Machine-learning estimates, not calculations

cuprite Cu2O, Si_Cu–Nb_Cu by ML-estimated hybrid DFT (HSE06) -> E_bind ((Nb_Cu–Si_Cu) (q = +3) formed from Nb_Cu (q = +2) + Si_Cu (q = +1), energy released on pairing) -0.93 eV